{"compound": "SbH4PO4Cl6", "space_group": "C2/c, no. 15", "method": "ML-r2SCAN+rVV10", "CBM effective mass [m0]": 2.1}
{"compound": "Ca2Gd2TiSiO10", "space_group": "Immm", "method": "ML-r2SCAN+U", "CBM effective mass [m0]": 4}
{"compound": "K4Sr2SiAs4", "space_group": "Cc, no. 9", "method": "ML-r2SCAN", "CBM effective mass [m0]": 0.3}
{"compound": "FrTl5Br6", "space_group": "C2/m", "method": "ML-r2SCAN+rVV10", "CBM effective mass [m0]": 0.4}
{"compound": "C4In8Br2O6U", "space_group": "P-6", "method": "ML-r2SCAN+rVV10", "CBM effective mass [m0]": 3}
{"compound": "KSm(SSe4)2·H2Se", "space_group": "P21/c, no. 14", "method": "ML-r2SCAN", "CBM effective mass [m0]": 1.3}
{"compound": "Rb4LaY3Cl12F4", "space_group": "I41/a, no. 88", "method": "ML-HSE06 with spin-orbit coupling where it matters, over all directions", "CBM effective mass [m0]": 20}
{"compound": "WAsS2", "space_group": "P3, no. 143", "system": "carriers: both", "method": "ML-HSE06 with spin-orbit coupling where it matters, over all directions", "CBM effective mass [m0]": 0.5}
{"compound": "Cs2KMgTaSe5", "space_group": "I-42m", "method": "ML-r2SCAN+rVV10", "CBM effective mass [m0]": 1.1}
{"compound": "Ba2Sr2BiSbO", "space_group": "I4mm, no. 107", "method": "ML-r2SCAN+rVV10", "CBM effective mass [m0]": 0.21}
{"compound": "HgGa2O4", "space_group": "Fd-3m, no. 227", "method": "ML-HSE06 with spin-orbit coupling where it matters, over all directions", "CBM effective mass [m0]": 0.19}
{"compound": "Nd8Hg8S3O21", "space_group": "Pnma, no. 62", "method": "ML-r2SCAN+U", "CBM effective mass [m0]": 0.9}
{"compound": "Cu7Sb7Pt4Se15S3", "space_group": "Cc", "method": "ML-r2SCAN+rVV10", "CBM effective mass [m0]": 0.5}
{"compound": "Cu2TiO5", "space_group": "Pnnm, no. 58", "method": "ML-r2SCAN", "CBM effective mass [m0]": 2.1}
{"compound": "Ba4LaSc3Au4Se9S3", "space_group": "Cc", "method": "ML-r2SCAN+rVV10", "CBM effective mass [m0]": 1.2}
{"compound": "Li3WF7", "space_group": "Cm", "method": "ML-r2SCAN+U", "CBM effective mass [m0]": 16}